Surrogate-model predictions

| Crystal | Space group | Case | Method | Remark | Result |
|---|---|---|---|---|---|
| α-quartz SiO2 | - | one Mg atom in place of a host Si atom with the As-on-O substitution as its nearest neighbour | ML-HSE06 | - | energy released by the reaction As_O(+1) + Mg_Si(-1) → As_O–Mg_Si(0) 4.79 eV |
| cubic BN | - | one Cu atom in an interstitial position adjacent to substitutional Ga on the B site | ML-predicted HSE06 | - | binding energy in the neutral charge state 0.76 eV |
| monoclinic HfO2 | P21/c | copper at a hafnium site next to indium replacing a hafnium atom | ML-HSE06 | shallow levels aren't counted | distance of the -3/-4 level below the conduction band 2.28 eV |
| zinc-blende SiGe | - | Fe_Ge-H_i pair, an ordered alloy | ML-HSE06 | - | energy lowering upon pairing, Fe_Ge(0) + H_i(-1) → Fe_Ge–H_i(-1) 0.56 eV |
| bixbyite In2O3 | - | O monovacancy with an extra Cr atom between lattice sites as its nearest neighbour | estimated HSE06 | shallow levels aren't counted | location of ε(+4/+3) above the valence band edge 1.39 eV |
| ZrO2 | P42/nmc | Cu migration by the interstitial mechanism, tetragonal, charge 0 | ML-predicted r2SCAN | - | kinetic barrier to long-range diffusion 1.47 eV |
| diamond cubic Si | Fd-3m | Ag on Si's site next to B on Si's site | ML-HSE06 | shallow levels aren't counted | transition level for +1/0 relative to the VBM 0.08 eV |
| rhombohedral LaAlO3 | - | 1NN complex of one Ga atom in place of a host Al atom with the Cu_i defect | surrogate HSE06 | - | binding energy of the pair in charge state +3 0.12 eV |
| anatase TiO2 | - | substitutional Si on the O sublattice beside a Ga atom occupying a Ti site | ML-HSE06 | shallow levels aren't counted | transition level above valence band (-1/-2) 3.33 eV |
| CaF2 | - | Pt_i^0, fluorite-type | ML-estimated HSE06 | - | migration energy 1.19 eV |
| rutile GeO2 | P42/mnm | C on O's site next to Si on Ge's site | estimated HSE06 | shallow levels aren't counted | depth of the +4/+2 level below the CBM 2.29 eV |
| zinc-blende GaP | - | nearest-neighbor pair of S substituting for P and Mn substituting for Ga | ML-HSE06 | - | binding energy (positive if they attract) (between neutral defects) 2.45 eV |
| alpha-Al2O3 | - | complex of a Nb atom occupying an Al site and a Fe_i interstitial | ML-estimated HSE06 | - | binding energy (attraction positive) for Nb_Al(-2) + Fe_i(0) → Nb_Al–Fe_i(-2) 1.36 eV |
| cubic ZnTe | - | nearest-neighbor pair of a Cu atom at an interstitial site and a Zn_Te substitution | ML-HSE06 | - | binding energy in the neutral charge state 1.47 eV |
| zinc-blende GaAs | - | Si-on-Ga substitution in the first coordination shell of an interstitial Mn atom | ML-HSE06 | - | binding energy when E_F lies at mid-gap -0.05 eV |
| 4H-SiC | - | complex of a single P atom replacing Si and one Ti atom in place of a host C atom at nearest-neighbour separation | ML-estimated HSE06 | shallow levels aren't counted | location of ε(+1/0) above the valence band edge 2.46 eV |
| diamond-cubic Ge | Fd-3m | complex of B replacing a Ge atom and La in place of one Ge atom | ML-estimated HSE06 | - | equilibrium binding energy at the valence band's top 0.8 eV |
| zinc-blende AlAs | - | complex of a single Co interstitial and an extra C atom between lattice sites at nearest-neighbour separation | ML-predicted HSE06 | shallow levels aren't counted | ε(0/-1) measured down from the conduction band edge 0.97 eV |
| cubic InP | F-43m | pair made of P-site Cl and a vanadium interstitial defect | ML-HSE06 hybrid DFT | - | E_bind (Cl_P^{+1} + vanadium_i^{+1} → (Cl_P-vanadium_i)^{+2}, positive if bound) 0.29 eV |
| β-Ga2O3 | - | 1NN complex of Ca on the Ga sublattice with an extra F atom between lattice sites | ML-predicted HSE06 | - | binding energy (positive if they attract) (Ca_Ga(-1) + F_i(0) → Ca_Ga–F_i(-1)) 0.67 eV |
| litharge-type SnO | - | complex of N substituting for O and P on the O sublattice at nearest-neighbour separation | estimated HSE06 | - | binding energy (positive if they attract) (between neutral defects) 0.59 eV |
| ZnO | - | N on interstitial sites carrying total charge -1, wurtzite | ML-r2SCAN | - | energy barrier for diffusion (excluding formation) 1.54 eV |
| C | Fd-3m | interstitial Cl as a nearest neighbour of the Na_i defect | ML-HSE06 | shallow levels aren't counted | transition level above valence band (+2/+1) 1.57 eV |
| HfZrO4 | Pc | single Ag atom replacing Hf and an interstitial Fe atom on neighbouring sites, an ordered alloy | ML-estimated HSE06 | - | defect-pair binding energy for Ag_Hf(-3) + Fe_i(0) → Ag_Hf–Fe_i(-3) 0.54 eV |
| tungstenite (WS2) | P63/mmc | Ba_W-Na_W complex | ML-estimated HSE06 | shallow levels aren't counted | thermodynamic 0/-1 level above the valence band 0.31 eV |
| Sc2O3 | Ia-3 | Br hopping via vacancies, bixbyite, on O's site, paired with a vacancy of O, charge +3 | ML-estimated r2SCAN | - | migration barrier 1.98 eV |
| wurtzite AlN | P63mc | B on Al's site next to Na on Al's site | ML-HSE06 | shallow levels aren't counted | -1/-2 thermodynamic level (from VBM) 2.12 eV |
| antiferrodistortive SrTiO3 | - | 1NN complex of the Be-on-Ti substitution with a single Sc atom replacing Ti | ML-estimated HSE06 | - | binding energy in the neutral charge state 0.43 eV |
| La2O3 | P-3m1 | Cl_i in the +1 charge state, hexagonal | ML-HSE06 | - | rate-limiting migration barrier 1.31 eV |
| orthorhombic Si2N2O | - | Ta interstitial [+1] | ML-estimated r2SCAN | - | energy barrier for diffusion (excluding formation) 0.99 eV |
| Cu2O | Pn-3m | N migration by the interstitial mechanism, cuprite, charge +1 | ML-HSE06 | - | energy barrier for diffusion (excluding formation) 1.37 eV |
| wurtzite GaN | P63mc | substitutional N on the Ga sublattice paired with a Sc_Ga substitution | ML-estimated HSE06 | - | binding energy (positive if they attract) (N_Ga(+1) + Sc_Ga(0) → N_Ga–Sc_Ga(+1)) 0.46 eV |